Estimates from a network trained on simulations for known or invented materials.

ML-r²SCAN run on La4Ga2Ge in I-42d finished: plasma frequency = 1.00 eV
ML-RPBE run on SbNbFe4(211) in Pbam finished: adsorption energy of H by RPBE = -0.72 eV
ML-r²SCAN run on Hf3Ga2 in P42/mnm, (201) surface finished: work function = 4.12 eV
ML-r²SCAN run on Li2Al8AgPt2 in R-3m finished: resistivity at 300 K = 10.4 μΩ cm
ML-r²SCAN+rVV10 run on RbTlRe2O8 in P-3m1 finished: hole mass = 3.4 m_e
ML-r²SCAN run on Sr8ZnCr2Sb2O20 in R-3 finished: predicted band gap = 0.81 eV
ML-r²SCAN+D3 run on a-As28Sb6Se66 (remark: a learned potential made the glass) finished: formation energy = -0.03 eV/atom
ML-PBEsol with spin–orbit coupling run on SrAu10In in Pmmm finished: resistivity at 300 K = 24.4 μΩ cm